Si$_{26.1}$Al$_{6.3}$Y$_{4.8}$O$_{50.2}$N$_{12.5}$ glass by ML-r2SCAN meta-GGA (remark: a learned potential made the glass) => ΔE$_{f}$ -2.62 eV atom⁻¹
Si$_{21.3}$Sr$_{11.4}$Ta$_{5.3}$O$_{50.7}$N$_{11.1}$ glass by ML-r2SCAN meta-GGA (remark: a learned potential made the glass) => ΔE$_{f}$ -2.69 eV atom⁻¹
gallium-arsenic-tellurium glass (10 at.% Ga, 12 at.% As and 78 at.% Te) by ML-r²SCAN+D3 (remark: a learned potential made the glass) => ΔE$_{f}$ 0.02 eV atom⁻¹
Si$_{22.8}$Al$_{16.5}$O$_{41.3}$N$_{19.4}$ glass by ML-r2SCAN meta-GGA (remark: a learned potential made the glass) => ΔE$_{f}$ -2.32 eV atom⁻¹
gallium-germanium-silicon-selenium glass (30 at.% Ga, 14 at.% Ge, 3 at.% Si and 53 at.% Se) by ML-r²SCAN+D3 (remark: a learned potential made the glass) => ΔE$_{f}$ -0.43 eV atom⁻¹
Si$_{35.9}$Sr$_{1.9}$O$_{39.2}$N$_{23}$ glass by ML-r2SCAN meta-GGA (remark: a learned potential made the glass) => ΔE$_{f}$ -2.14 eV atom⁻¹
Ti$_{18.1}$Te$_{8.3}$Al$_{8.3}$O$_{65.3}$ glass by ML-r2SCAN meta-GGA (remark: a learned potential made the glass) => ΔE$_{f}$ -2.56 eV atom⁻¹
Si$_{26.9}$La$_{9}$O$_{57.7}$N$_{6.4}$ glass by ML-r2SCAN meta-GGA (remark: a learned potential made the glass) => ΔE$_{f}$ -2.91 eV atom⁻¹